| Crystal | Space group | Theory | Predicted SOC-corrected minimum direct gap [eV] |
|---|---|---|---|
| Cs4HgRuICl9 | P1 | ML-DFT-HSE06 | 1.63 |